Estimated by a model fitted to DFT

Compound; Functional; Remark; Work of separation [J/m²]
PbFCl-type BaHCl(001) on top of hexagonal SrAgP(101̄2); estimated r2SCAN+rVV10; -; 0.58
I41md NbP(103) on Fm-3m Co(100); estimated r2SCAN+rVV10; -; 3.69
hexagonal MnSb(101̄0) on top of rock-salt KH(100); estimated r2SCAN+rVV10; this method failed a lab check: work of separation; 0.46
cubic Ca₃SnO(110) on top of cubic GaP(110); estimated r2SCAN+rVV10; -; 0.96
tetragonal CdSiAs₂(110) on top of SnSe(010) (Cmcm); estimated r2SCAN+rVV10; -; 0.34
tetragonal BaS₃(100) on top of cubic Na₂S(111); estimated r2SCAN+rVV10; -; 0.33
cubic GaAs(110) on top of cubic CrN(100); estimated r2SCAN+rVV10; -; 0.72
R-3m Bi3Se4(0001) on P213 PtAl(111); estimated r2SCAN+rVV10; -; 1.45